ZnGeO₃(0001) on a MnSe(100) substrate
functional: ML-r²SCAN+rVV10
remark: this method failed a lab check
work of separation: 0.98 J/m²